# A fitted model's guesses for materials that may not exist (not first-principles results)

| Crystal | Symmetry | Method | Elastic constant (C13) [GPa] |
|---|---|---|---|
| HgGa4As4Se | R3m | ML-r²SCAN+rVV10 | 37 |